Predictions of a model fitted to DFT (not simulated directly)

Sr3LaMn3CoO12 (space group Pm) was studied in ML-r²SCAN+U, where its m<sub>h</sub> equals 1.04 m0.

amorphous SiO2/HfO2 with an oxide layer of 50% Gd and 50% Tm was studied in ML-r²SCAN (remark: a learned potential made the glass; this method failed a lab check; the HfO2 is largely crystalline), where its threshold-voltage change (ΔV<sub>TH</sub>) equals -0.345 V.

Within an ML model of a dielectric-dependent hybrid+SOC, β-Al0.25Ga1.75O3/β-In0.5Ga1.5O3 on β-Al1.25In0.25Ga0.5O3(001) (remark: this method failed a lab check) is found to have a conduction band offset (β-In<sub>0.5</sub>Ga<sub>1.5</sub>O<sub>3</sub> relative to β-Al<sub>0.25</sub>Ga<sub>1.75</sub>O<sub>3</sub>) of -0.59 eV.

AuCuFe2S4 (space group Pmc21) was studied in ML-r²SCAN+D4, where its bulk elastic modulus equals 67 GPa.